Estimates, from a fitted model

# ML-estimated energy gap [electronvolts]; ML-estimated heat of formation [eV/atom]; ML-estimated total thermal conductivity [W m⁻¹ K⁻¹]
La1.2Sr2.7Ir0.92Re0.08O7.35 | 1.1 -2.7 1.72
Rb2HfBr6 [Fm-3m] | 4.0 -1.9 0.59
Be2CO4 | 7.8 -2.4 9.8
Na0.85Li0.15GaGe3Se8 | 2.4 -0.56 0.74
CsSn0.67Ge0.33Br3 | 1.9 -1.3 0.422
Cs4SrBr6 | 6.4 -2.2 0.58
GaFeAg2O4 [P-3m1] | 2.1 -1.3 3.73
Cu2.06Cd1.02Ga0.513Sc0.057Sn0.41Se4 | 1.1 -0.51 1.75
NbTeBr3 | 1.0 -0.9 0.85
Al0.2Cd0.8Sb0.1Te0.9 | 1.5 -0.48 1.05
Li2SeBr3F3 | 2.9 -1.6 0.95
TlHgO2 [C2/c] | 1.9 -0.64 1.92
NaYb0.95Sm0.05Se2 | 1.9 -1.8 1.64
Sr2MgMoO4.5Se1.5 | 1.4 -2.5 2.17
NaNdS1.9Se0.1 | 3.2 -2.0 2.17
CdZnGe2As4 | 0.9 -0.17 4.74
GeEu4Te7 | 0.78 -1.4 0.72
Mg0.16Mn0.84SiN2 | 3.7 -1.1 9.8
AgSmSiS4 [P21/c] | 2.9 -1.3 0.77
CsBa2CrAgO6 | 1.8 -2.2 0.91
Dy0.8Tm0.2FeO3 | 2.0 -2.9 3.67
Ba2Fe2S5 | 0.37 -1.4 1.44
FeSb0.6Bi1.4Te | 0.09 -0.14 1.22
Na3ScS3 | 2.9 -1.7 2.74